Approximate values from a learned model for known or invented materials:

## Mg₃MnIr₂Pt₃ (No. 74), (100) surface plane
ML-r2SCAN results
workfunction: 4.37 eV